- Lu2Ge2O7 (Fd-3m), lutetium–germanium anti-site defect pair, charge: 0: ML-r²SCAN defect formation energy E_form of a closely spaced antisite pair 3.93 eV
- monolayer MoS2 on TiS2: ML-r2SCAN+rVV10 unrelaxed interfacial cleavage energy 0.28 J/m^2
- Ca3EuBr8 (I4/mmm): ML-r2SCAN+rVV10 electron effective mass 0.72 m₀
- Mn9Co7(110) (Pm-3m): ML-r²SCAN electron work function 4.47 eV
- film of crystalline Zr3TaN4 on a-Al2O3: ML-r²SCAN (remark: a learned potential made the glass; this method failed a lab check) effective workfunction Φ_eff 4.90 eV
- Y7Zr8Sc(001) (P4/nmm): ML-r2SCAN+D4 electron work function 3.01 eV
- Mn5Hf4In (P4/mmm): ML-r²SCAN ω_p 3.29 eV
- magnesium telluride/CdTe0.8125Se0.1875 interface, coherently strained to (001)-oriented Hg0.5625Cd0.4375Te: ML-HSE06 with spin–orbit coupling (remark: this method failed a lab check) conduction band offset E_c(CdSe0.1875Te0.8125) − E_c(MgTe) -1.24 eV
- amorphous Ga0.36Ge0.13Se0.51: ML-r²SCAN (remark: a learned potential made the glass) ε_s 13.3
- trigonal germanium dioxide (01-11)/tetragonal silver gallium selenide (110) stack: ML-r2SCAN+rVV10 (remark: this method failed a lab check) work of separation (WoS) 1.07 J/m^2
- La3NiGe8 (Imm2): ML-r²SCAN shear modulus of elasticity 45.0 GPa
- CuNb2Br4 (Pbcm), interstitial S, in the growth that favours it most: ML-r2SCAN with HSE06 band edges (remark: further charges may be stable) ΔH_f (E_F = E_VBM + E_g/2) 1.76 eV
- YPdGe2 (I4/mmm): ML-r²SCAN formation enthalpy -0.74 eV/atom
- Ba4NiGa3 (Pmm2): ML-r²SCAN shear modulus of elasticity 9.0 GPa
- gallium arsenide/GaP0.5As0.5 interface, coherently strained to (001)-oriented AlP0.8125Sb0.1875: ML-HSE06 with spin–orbit coupling (remark: this method failed a lab check) conduction band offset E_c(GaAs0.5P0.5) − E_c(GaAs) 0.26 eV
- orthorhombic scandium digermanide (010) on rhombohedral RbDyO2(10-11): ML-r2SCAN+rVV10 with HSE06 band edges (remark: this method failed a lab check; 4f levels left out) E_c − E_F at the interface 1.54 eV